Estimates, from a fitted model

For each compound: ML-estimated fundamental gap [eV]; ML-estimated static relative permittivity; ML-estimated heat of formation [eV/atom]
LiMnIr0.05Rh0.95O4 = 1.17 12 -1.68
Ta3Se0.04Br4Cl3.96 = 1.05 6.7 -1.26
TaI5 = 1.34 7.6 -0.47
Ca0.53Ba0.47Ga2Se4 = 2.80 12 -1.23
Rb0.97Cs0.03I = 5.89 4.8 -1.71
Ag8GaS6 = 1.16 13 -0.24
NaBiSO = 1.46 43 -1.15
KLiCdSe2 = 2.30 10 -1.15
Pr1.84Gd0.16O3 = 4.40 22 -3.73
KNd0.1Pr0.9Se2 = 2.82 12 -1.96
Cu0.59Ga0.575Ge0.399Sn0.021S2 = 2.34 9 -0.65
Nd2HfO5 = 4.81 17 -3.82
GaAs0.12P0.88 = 2.13 11 -0.50
NaO0.1Br0.9 = 5.90 6.6 -1.82
As2Be = 1.22 12 -0.25
Rb2ErAgCl6 = 4.94 8 -2.13
CaZrO0.3Se2.7 = 1.51 35 -1.96
SrNaP = 1.70 15 -0.97
BaSb4O11 = 3.44 14 -1.86
In0.02Ga0.98Sb = 0.67 16 -0.21
Mg6Mn0.94Cd0.06O8 = 3.27 9 -2.83
Li2TiHgS4 = 2.26 11 -1.12
Sr2CaS0.75Se2.25 = 3.76 10 -2.36
Be3GaN3 = 3.97 11 -1.03
Cs3TlCu3Cl10 = 1.92 7.7 -1.39
Dy0.52VBi0.48O4 = 2.63 23 -2.57
NaLa3SnSe7 = 1.98 17 -1.74
TaMn2CrO6 = 2.48 23 -2.52
N(IO3)3 = 3.36 11 -0.29
Na6HgSe4 = 2.14 10 -1.05
NaLa(PS3)2 = 3.22 11 -1.17
LiSi3P3 = 2.08 12 -0.40